Machine-learning estimates for known or invented materials

When the point defect Cl_Te in ordered Mg0.75Cd0.25Te in P-43m (at the chemical potential limit most favorable to the defect) is calculated with ML-r²SCAN+rVV10 with HSE06 band edges (remark: further charges may be stable), the defect formation energy at the valence band maximum (q = +1) is -0.55 eV.
We ran ML-r²SCAN+U and HSE06 on Cu4K2O3 in I4/mmm and found that its phonon contribution to the static permittivity is 2.68.